Surrogate-model predictions

Crystal & Method & Remark & Ideal work of separation [J/m2] \\
\hline
R-3m GeSb2Te4(0001) on R-3m Ba3P2O8(0001) & ML-predicted r2SCAN+rVV10 & - & 0.25 \\
Pm-3m Pd3Sn(111) on Fm-3m HoAs(100) & ML-predicted r2SCAN+rVV10 & - & 1.74 \\
Cu$_3$Sn(001)/Co$_2$Al$_9$(101) stack & ML-predicted r2SCAN+rVV10 & - & 2.14 \\
TaMoN(001)/VNi$_3$(101) stack & ML-predicted r2SCAN+rVV10 & - & 3.07 \\
P63/mmc RhTe(10-10) on Pnma CaZrO3(001) & ML-predicted r2SCAN+rVV10 & this method failed a lab check: work of separation & 0.56 \\
Ga$_2$Te$_5$(101)/CuGaSe$_2$(110) stack & ML-predicted r2SCAN+rVV10 & - & 0.72 \\
PtTe$_2$(0001)/NiAs(10$\bar{1}$0) stack & ML-predicted r2SCAN+rVV10 & - & 0.58 \\
NdRhO$_3$(100)/SrCN$_2$(01$\bar{1}$2) stack & ML-predicted r2SCAN+rVV10 & - & 1.56 \\
K$_2$S(111)/CaF$_2$(111) stack & ML-predicted r2SCAN+rVV10 & - & 0.21 \\
Fm-3m Ir(111) on Pm-3m NdHg(110) & ML-predicted r2SCAN+rVV10 & - & 3.53 \\
NiS(02$\bar{2}$1)/LaSb(100) stack & ML-predicted r2SCAN+rVV10 & - & 1.34 \\
Th(111)/Ti$_3$InN(100) stack & ML-predicted r2SCAN+rVV10 & - & 2.78 \\
CuGaSe$_2$(110)/TlInSe$_2$(110) stack & ML-predicted r2SCAN+rVV10 & - & 0.85 \\
TiP$_2$S$_6$(110)/MgCN$_2$(01$\bar{1}$2) stack & ML-predicted r2SCAN+rVV10 & - & 0.3 \\
ZrS$_2$(0001)/cubic C(110) stack & ML-predicted r2SCAN+rVV10 & - & 0.32 \\
Li(111)/t-HfO$_2$(001) stack & ML-predicted r2SCAN+rVV10 & this method failed a lab check: work of separation & 1.32 \\
ScPO$_4$(110)/HfSiO$_4$(110) stack & ML-predicted r2SCAN+rVV10 & - & 1.45 \\
Sc$_3$InN(110)/AlTaO$_4$(010) stack & ML-predicted r2SCAN+rVV10 & this method failed a lab check: work of separation & 1.99 \\
CaAg(001)/ZrB$_{12}$(100) stack & ML-predicted r2SCAN+rVV10 & - & 2.35 \\
ZrW$_2$(100)/NiSi$_3$P$_4$(100) stack & ML-predicted r2SCAN+rVV10 & this method failed a lab check: work of separation & 4.46 \\
R-3m PtTe(0001) on I41/amd YSi2(001) & ML-predicted r2SCAN+rVV10 & - & 0.68 \\
Fm-3m Cu(110) on Ibam SiS2(100) & ML-predicted r2SCAN+rVV10 & this method failed a lab check: work of separation & 0.46 \\
ZnSnAs$_2$(100)/CsF(100) stack & ML-predicted r2SCAN+rVV10 & - & 0.5 \\
Fm-3m ScN(100) on P41212 SiO2(001) & ML-predicted r2SCAN+rVV10 & - & 1.9 \\
Ta$_3$Al$_2$C(110)/TbZn(110) stack & ML-predicted r2SCAN+rVV10 & - & 3.26 \\
Na$_3$PaF$_8$(110)/Cu$_2$HgGeS$_4$(110) stack & ML-predicted r2SCAN+rVV10 & - & 0.6 \\
Fd-3m LaMg2(111) on P-6m2 NbN(10-10) & ML-predicted r2SCAN+rVV10 & - & 2.53 \\
RuAl(110)/SrCN$_2$(11$\bar{2}$0) stack & ML-predicted r2SCAN+rVV10 & this method failed a lab check: work of separation & 0.87 \\
Ti$_5$Si$_3$(0001)/Er$_2$O$_2$Se(0001) stack & ML-predicted r2SCAN+rVV10 & this method failed a lab check: work of separation & 2 \\
VN(100)/Fe$_3$Al(111) stack & ML-predicted r2SCAN+rVV10 & - & 3.02 \\
Ta$_2$C(01$\bar{1}$1)/Ga$_2$AsP(001) [zincblende (100)] stack & ML-predicted r2SCAN+rVV10 & this method failed a lab check: work of separation & 2.23 \\
TbHg(110)/Nb(110) stack & ML-predicted r2SCAN+rVV10 & - & 2.91 \\